Calculated results with some random noise added

According to approximate HSE06, S on O's site next to interstitial H in monoclinic HfO2 (remark: a level of S_O–H_i may be missing) has a charge transition level (+3/+1) below the conduction band minimum of 4.18 eV. According to approximate HSE06, C on the Al sublattice next to a vacancy left by a missing Al atom in corundum (Al2O3) (remark: the host may rearrange around C_Al–v_Al(-7); C_Al–v_Al(-7) may not be converged; the host may rearrange around C_Al(-3); v_Al can rearrange into a lower defect) has a complex binding energy, C_Al(-3) + v_Al(-3) + e⁻ → C_Al–v_Al(-7) of -1.45 eV. At the approximate HSE level, a complex of a magnesium-on-silicon substitution and a vanadium-on-silicon substitution in 4H-SiC (P63mc) shows a binding energy (positive if they attract) (Mg_Si(0) + vanadium_Si(+1) → Mg_Si–vanadium_Si(+1)) of 0.64 eV.